{"formula": "YCaP2O6", "sg": "I4/mcm", "xc": "ML-r²SCAN+U", "elastic stiffness constant C44 [GPa]": 39.9}
{"formula": "SnGa4O8", "sg": "C2/m", "xc": "ML-DFT-r2SCAN", "elastic stiffness constant C44 [GPa]": 75.6}
{"formula": "MgFeTa4", "sg": "P4/mcc", "xc": "ML-DFT-r2SCAN", "elastic stiffness constant C44 [GPa]": 76.6}
{"formula": "CdY2", "sg": "I4/mmm", "xc": "ML-DFT-r2SCAN", "elastic stiffness constant C44 [GPa]": 44.2}
{"formula": "Bi5Lu11O24", "sg": "C2", "xc": "ML-DFT-r2SCAN", "elastic stiffness constant C44 [GPa]": 51.1}
{"formula": "BaGeIn2Sn", "sg": "I4mm", "xc": "ML-DFT-r2SCAN", "elastic stiffness constant C44 [GPa]": 18.4}
{"formula": "Pt2TiSi", "sg": "Cmcm", "xc": "ML-DFT-r2SCAN", "elastic stiffness constant C44 [GPa]": 77.6}
{"formula": "LaBa2B18", "sg": "P4/mmm", "xc": "ML-DFT-r2SCAN", "elastic stiffness constant C44 [GPa]": 99.6}
{"formula": "Sn6Re10C", "sg": "P-31m", "xc": "ML-DFT-r2SCAN", "elastic stiffness constant C44 [GPa]": 62.4}
{"formula": "IrY2CaO6", "sg": "P2_1/c", "xc": "ML-DFT-r2SCAN", "elastic stiffness constant C44 [GPa]": 64.5}
{"formula": "InPd5Al4", "sg": "P4/mmm", "xc": "ML-DFT-r2SCAN", "elastic stiffness constant C44 [GPa]": 78.3}
{"formula": "Co2NiTe4", "sg": "Fd-3m", "xc": "ML-DFT-r2SCAN", "elastic stiffness constant C44 [GPa]": 44.4}
{"formula": "Rh2Ir3Ge4", "sg": "C2/m", "xc": "ML-DFT-r2SCAN", "elastic stiffness constant C44 [GPa]": 70.9}
{"formula": "Ti8Ge", "sg": "Fmmm", "xc": "ML-DFT-r2SCAN", "elastic stiffness constant C44 [GPa]": 69.6}
{"formula": "Ni20Zr3Hf2", "sg": "I-43d", "xc": "ML-DFT-r2SCAN", "elastic stiffness constant C44 [GPa]": 86.9}
{"formula": "HfGa5Ac3O14", "sg": "R3m", "xc": "ML-DFT-r2SCAN", "elastic stiffness constant C44 [GPa]": 67.8}
{"formula": "BaBi", "sg": "P63/mmc", "xc": "ML-DFT-r2SCAN", "elastic stiffness constant C44 [GPa]": 15.7}
{"formula": "Ca2MnGe2O7", "sg": "P-421m", "xc": "ML-r²SCAN+U", "elastic stiffness constant C44 [GPa]": 15.3}
{"formula": "Tb3Tm3B7W2C7", "sg": "P-6m2", "xc": "ML-DFT-r2SCAN", "elastic stiffness constant C44 [GPa]": 107.7}
{"formula": "Bi6BaSe3O10", "sg": "P4/ncc", "xc": "ML-DFT-r2SCAN", "elastic stiffness constant C44 [GPa]": 18.6}
{"formula": "Pd12Ga5Cr2Sc2", "sg": "P4/mmm", "xc": "ML-DFT-r2SCAN", "elastic stiffness constant C44 [GPa]": 76.0}
{"formula": "Nb11Ba6K8O37", "sg": "I2_12_12_1", "xc": "ML-DFT-r2SCAN", "elastic stiffness constant C44 [GPa]": 52.7}
{"formula": "AuSc5Sb4", "sg": "P4/mmm", "xc": "ML-DFT-r2SCAN", "elastic stiffness constant C44 [GPa]": 25.3}
{"formula": "AgPd3Ni2", "sg": "P4/mmm", "xc": "ML-DFT-r2SCAN", "elastic stiffness constant C44 [GPa]": 81.3}